These calculated values have been blurred a little, so none is exact.

Within the approximate DFT-HSE06 approximation, the metastable (4+/5+) level's depth below the conduction band minimum for the complex formed by O-site N and La-site Sr in hexagonal lanthanum oxide (remark: the host may rearrange around N_O–Sr_La(+4); N_O–Sr_La(+4) may not be converged) takes the value about 5.12 eV.
The approximate r2SCAN+rVV10 with HSE06 band edges result for the Schottky barrier Φ_n of an Y3Ge5(010) [Fdd2]/SiO2(10-10) [P3221] Schottky contact (remark: this method failed a lab check: a barrier's change between two metals on one substrate) is 3.18 eV.
Note that the approximate HSE06 with spin–orbit coupling electron Schottky barrier shift Δφ_Bn for carbon replacing silicon at site 2 (surrounded by 2 Ge and 2 Si) in atomic layer 3 of sample 1 of an amorphous Ti0.62(Si,Ge)0.38 contact on Si0.5Ge0.5 is 0.1 eV.
For the AlN(000-1)–Zr2Ga interface (remark: this method failed its lab check), we find the approximate r2SCAN with HSE06 band edges Schottky barrier Φ_p to be about 3.66 eV.
Note on the complex formed by the C self-interstitial and the N interstitial in 4H-silicon carbide: metastable (0/+) level relative to the valence band maximum with approximate DFT-r2SCAN is about 2.1 eV.
For the association energy (neutral defects, isolated defects minus complex) of the complex formed by the C self-interstitial and the O interstitial in 4H-silicon carbide (P63mc, no. 186), approximate DFT-HSE06 yields 2.8 eV.
The entry for InGaAs (87.5% In)/InAsP (18.75% P), coherently strained to (001)-oriented GaSb records the approximate HSE06 with spin–orbit coupling E_c(InAs0.8125P0.1875) - E_c(In0.875Ga0.125As) as 0.22 eV.
We report the approximate DFT-r2SCAN migration energy in the (0 0 1) plane for the Ga–vacancy pair moving on the Zn sublattice in zinc oxide (P63mc, no. 186, wurtzite, q = -1) as about 1.60 eV.
Within the approximate DFT-HSE06 approximation, the E_m (3D) for interstitial Na (Na_i) diffusion in carbon (Fd-3m, no. 227, diamond-cubic, q = +1) takes the value 2.3 eV.
For the complex formed by Al-site Ca and the H interstitial in wurtzite aluminum nitride, the association energy ((Ca_Al–H_i)^2- from Ca_Al^- + H_i^-, isolated defects minus complex) expected from approximate DFT-r2SCAN is about -0.44 eV.
In the approximate DFT-r2SCAN description of the N–vacancy pair moving on the O sublattice in titanium dioxide (P42/mnm, no. 136, rutile, q = +1) (remark: The test that the top is a first-order saddle didn't settle), the maximum saddle-point energy of jumps in which the solute moves is about 1.49 eV.
The approximate DFT-HSE06 value of the association energy (neutral defects, isolated defects minus complex) for the complex formed by In-site Sn and an As-site vacancy in CuAu-type GaInAs2 (ordered arrangement of the alloy atoms) is about 0.0 eV.
Entry for AlSb/AlAsSb (75% Sb), coherently strained to (001)-oriented GaSb: approximate HSE06 with spin–orbit coupling E_c(AlAs0.25Sb0.75) - E_c(AlSb) = -0.15 eV.
Estimated metastable (−/0) level relative to the valence band maximum for the complex formed by Si-site C and the H interstitial in β-silicon nitride (approximate DFT-r2SCAN): 1.82 eV.
Method: approximate r2SCAN+rVV10 with HSE06 band edges; property: E_v(CdS) - E_v(TiO2); structure: the CdS(110) [F-43m]/TiO2(110) [P42/mnm] interface; value: 2.66 eV.
At the approximate r2SCAN+rVV10 with HSE06 band edges level, the E_v(WS2) - E_v(CH) for a CH/WS2 heterobilayer (remark: this method failed a lab check: barrier for holes) is about -0.23 eV.
For the complex formed by Mo-site Ta and the H interstitial in 2H-molybdenum disulfide (P63/mmc, no. 194), the association energy (neutral defects, isolated defects minus complex) expected from approximate DFT-HSE06 is about 1.8 eV.
